A fitted model's guesses for known or invented materials (not first-principles results):

* (112) cesium nitrite surface (space group P4$_{2}$/ncm, #138): an ML model of the study of adsorption in HSE06 (starting from r2SCAN's structures) HSE06-calculated fluorine adsorption energy ΔE_F 1.13 eV
* (010) RuW$_{3}$N$_{3}$O$_{9}$ surface (space group Cm, #8): ML-RPBE adsorption energy of atomic nitrogen at the GGA-RPBE level 0.94 eV
* (110) La$_{2}$C$_{2}$Cl surface (space group C2/c, #15): ML-DFT (r2SCAN) DFT-r2SCAN adsorption energy of atomic hydrogen -0.45 eV
* RuCl2F5 (space group P-1), (001) surface plane: an ML model of the study of adsorption in HSE06+D4 (starting from r2SCAN+rVV10's structures) E$_{ads}$ of CO (HSE06+D4) -0.29 eV
* (001) Ca$_{6}$Ir$_{5}$Ag$_{2}$ surface (space group Pmmm, #47): ML-RPBE adsorption energy of atomic chlorine at the GGA-RPBE level -2.37 eV
* (110) Pd$_{3}$Ga$_{3}$Al surface (space group Ia$\bar{3}$d, #230): ML-RPBE adsorption energy of atomic hydrogen at the GGA-RPBE level -0.02 eV
* (100) Sr$_{12}$Mg$_{2}$ThSb$_{8}$Se$_{4}$ surface (space group P2, #3): ML-RPBE ΔE_CO* (RPBE) -0.62 eV
* SScPd6 (space group P4/mmm), (201) surface: ML-RPBE ΔE_CO* (RPBE) -1.46 eV
* MnGaAg (space group Pmmm), (010) surface: ML-RPBE ΔE_OH* (RPBE) 0.06 eV
* Mg4BeCd5S14 (space group Cc), (010) surface: ML-DFT (r2SCAN) DFT-r2SCAN adsorption energy of atomic hydrogen 0.13 eV
* (001) La$_{4}$RhSn surface (space group P2$_{1}$/m, #11): an ML model of the study of adsorption in HSE06+D4 (starting from r2SCAN's structures) Cl adsorption energy (HSE06+D4) -3.26 eV
* (11$\bar{2}$0) LaMgAg surface (space group P$\bar{6}$2m, #189): ML-RPBE adsorption energy of atomic hydrogen at the GGA-RPBE level -0.69 eV
* (010) ZrScCu$_{2}$S$_{8}$ surface (space group P2$_{1}$/c, #14): an ML model of the study of adsorption in HSE06 (starting from r2SCAN's structures) HSE06-calculated hydrogen adsorption energy ΔE_H -0.23 eV
* Ca6AlGeC2 (space group C2/m), (20-1) surface: ML-DFT (r2SCAN) DFT-r2SCAN adsorption energy of atomic fluorine -3.12 eV
* (103) CoFeO$_{3}$ surface (space group Pnma, #62): an ML model of the study of adsorption in HSE06+D4 (starting from r2SCAN+rVV10's structures) C adsorption energy (HSE06+D4) 3.02 eV
* (11$\bar{2}$0) Hf$_{6}$NiAl$_{2}$ surface (space group P$\bar{6}$2m, #189): ML-BEEF-vdW, on RPBE's structures BEEF-vdW hydrogen adsorption energy E$_{ads}$ -1.08 eV